Rough figures, taken from calculations and perturbed at random

F on O's site next to Ti on Mg's site in rock-salt MgO was studied in approximate HSE06, where its transition level for +2/+1 relative to the VBM equals 4.21 eV.